{"formula": "Fe20Gd11SbO48", "sg": "F222", "xc": "ML-hybrid DFT (HSE06)", "estimated band gap [eV]": 2.40}
{"formula": "double-layer HfGeSe4", "xc": "ML-r2SCAN+rVV10", "remark": "this method failed a lab check", "work of separation [J/m²]": 0.310}
{"formula": "vanadium germanide (VGe2)", "sg": "Pnma", "case": "(102) slab", "xc": "ML-RPBE", "adsorption energy of H by RPBE [eV]": 0.02}
{"formula": "La3N4H3", "sg": "Pnna", "case": "at T = 300 K", "xc": "ML-DFT (r2SCAN)", "isotopically pure lattice thermal conductivity [W/(m K)]": 2.14}
{"formula": "interface of InP0.9375As0.0625 with InP, (001) orientation, at the in-plane lattice constant of InP", "xc": "ML-HSE06 + spin-orbit coupling", "remark": "this method failed a lab check", "hole barrier from the first layer into the second [eV]": 0.04}
{"formula": "magnesium aluminum silicide (MgAlSi)", "sg": "P-6m2", "xc": "ML-DFT (r2SCAN)", "remark": "without LO-TO splitting", "highest zone-center phonon frequency [cm⁻¹]": 378}
{"formula": "Y2TeO6", "sg": "P321", "xc": "ML-DFT (r2SCAN)", "formation energy [eV per atom]": -2.77}
{"formula": "Bi solute in Ag at 600 K", "xc": "ML-DFT (r2SCAN)", "free energy of segregation to grain boundaries [eV]": -0.33}
{"formula": "NiAl (110) on top of Li3PO4 (110)", "xc": "ML-r2SCAN+rVV10", "remark": "this method failed a lab check", "work of separation [J/m²]": 0.49}
{"formula": "Mn3Sb2Se5S", "sg": "R3m", "xc": "ML-r2SCAN and r2SCAN+rVV10", "static dielectric constant": 42.7}
{"formula": "ZrCr2/CdZnTe2 (001) stack", "xc": "ML-DFT (r2SCAN)", "interface energy [J/m²]": 0.34}
{"formula": "CuMnBO3", "sg": "P1", "xc": "ML-r2SCAN and HSE06", "static dielectric constant": 8.3}